CuMg2F6 [P4_2/mnm, tetragonal] by ML-r2SCAN -> hole density of states mass 27.6 m_e
La6Co13Sn [I4/mcm] by ML-r2SCAN -> universal anisotropy index 0.43
Sc2MgNi4Zn [R-3m] by ML-r2SCAN -> transverse sound speed 2.52 km/s
BaFe2GeC2O4F12 [P-1, triclinic] by ML-r2SCAN+rVV10 -> largest atomic moment 4.0 μB
NaNbO3 [R3m, rhombohedral] by ML-r2SCAN shifted to the HSE06 gap -> efficiency of an ideal solar cell 0.5 μm thick by direct absorption 0.0 %
CaGe2As2 [P4_2mc, tetragonal] by ML-r2SCAN+rVV10 -> elastic constant (C44) 23.2 GPa
ordered AgGaTe0.5Se1.5 [C2, monoclinic], tellurium-on-selenium antisite defect, under the most favorable growth conditions for the defect by ML-r2SCAN+rVV10 with HSE06 band edges (remark: further charges may be stable) -> formation energy with Fermi level at valence band top (charge +2) 0.85 eV
Rb9V2Pd4Cl23 [I4/mmm] by ML-r2SCAN+U -> electron mass (in the ab plane) 4.2 m_e
TiCoCu [I4mm, tetragonal] by ML-r2SCAN -> reflectance (450 nm) 53.3 %
NiAgAuZn [R3m, rhombohedral] by ML-r2SCAN -> predicted band gap with spin-orbit coupling 0.00 eV
Sr3Ti2Np2O12 [Pn-3m, cubic] by ML-HSE06 -> volume 13.5 Å³/atom
Ba2Sc2Au [C2/c, monoclinic] by ML-r2SCAN -> Poisson ratio 0.308
AlP/GaAs0.875Sb0.125 on AlAs0.9375P0.0625(001) by ML-HSE06 + spin-orbit coupling -> predicted second layer's gap 1.04 eV
PdTiTe2 [P2_1/c, monoclinic] by ML-r2SCAN+rVV10 -> reflectance (550 nm) 42.7 %
CaLu3BiSi3O13 [P-3, trigonal], nitrogen atom occupying an oxygen lattice site, under the most favorable growth conditions for the defect by ML-r2SCAN with HSE06 band edges (remark: further charges may be stable) -> formation energy with Fermi level at valence band top (charge +2) 2.11 eV
C2H4NaN5O5 [Cc] by ML-r2SCAN+rVV10 -> Debye temperature 370 K